Estimated by a model fitted to DFT

{"formula": "baddeleyite-type HfO2", "case": "vanadium interstitial defect adjacent to a N interstitial defect", "xc": "ML-predicted DFT-HSE06", "remark": "shallow levels aren't counted", "transition level above valence band (+6/+5) [eV]": 0.49}